Task: estimate the ML-HSE06 on a learned potential's paths result for S migration by the interstitial mechanism in Na4P2S6 (space group C2/m) (charge: 2, path: the easiest).
Answer: migration barrier 0.52 eV

Task: estimate the ML-r2SCAN result for AsCa₂FO₄ (space group C2/m) (remark: without LO-TO splitting).
Answer: highest zone-center phonon frequency 856 cm-1

Q: What does ML-r²SCAN+rVV10 give for Cs₂FrInP₂ (space group Ibam)?
A: The hole mass is 1.18 m_e.

Q: What does ML-r²SCAN+rVV10 give for amorphous Mo61N22Al17 at 3.070 g/cm³ (remark: a learned potential made the glass)?
A: The Young's modulus is 302 GPa.

Q: What does ML-HSE06 with spin-orbit coupling give for CsGa₂S₄Tl (space group P3̄1m)?
A: The predicted band gap is 2.71 eV.

Task: estimate the ML-r²SCAN+rVV10 result for Cl₁₀Cs₂F₂HfTl₂U (space group Cm).
Answer: shear modulus 6.6 GPa

Task: estimate the ML-HSE06 + spin-orbit coupling result for the In₀.₈₇₅Al₀.₀₆₂₅Ga₀.₀₆₂₅As/In₀.₉₃₇₅Ga₀.₀₆₂₅As₀.₂₅P₀.₇₅ heterojunction on a (001) In₀.₃₆Ga₀.₆₄As substrate (remark: this method failed a lab check).
Answer: hole barrier from the first layer into the second 0.38 eV

Task: estimate the ML-r²SCAN with HSE06 band edges result for an Al-for-Mg substitution (Al_Mg) in Mg₂S₄SeZn₃ (space group I4̄m2) (remark: further charges may be stable).
Answer: transition level above valence band (+1/0) 3.46 eV

Q: What does ML-r2SCAN give for YLuMg2CuPt (space group P-62m)?
A: The bulk modulus is 77 GPa.

Q: What does ML-r2SCAN give for a (0001) slab of As₃Pt₂ (space group P6₃/mmc)?
A: The work function is 4.88 eV.

Q: What does ML-HSE06 give for GeInO₆Ta (space group P312)?
A: The electronic permittivity is 4.14.

Q: What does ML-r2SCAN give for C₂SSc₄Se (space group I4̄m2)?
A: The formation energy is -1.43 eV/atom.

Q: What does ML-r2SCAN give for Si₇Sn (space group P4̄3m) (remark: without LO-TO splitting)?
A: The highest zone-center phonon frequency is 478 cm-1.

Task: estimate the ML-r²SCAN with hybrid band edges result for the 4H-SiC–a-Ta₀.₉Pr₀.₁O₂.₄ interface (remark: a learned potential made the glass; this method failed a lab check; 4f levels left out).
Answer: electron barrier 0.36 eV

Q: What does ML-r2SCAN give for CaZn3ScGaO7 (space group P63mc)?
A: The electronic permittivity is 3.85.

Q: What does ML-r²SCAN+rVV10 give for Ge at infinite dilution in Bi (space group R3̄m)?
A: The heat of solution from its element is 0.67 eV.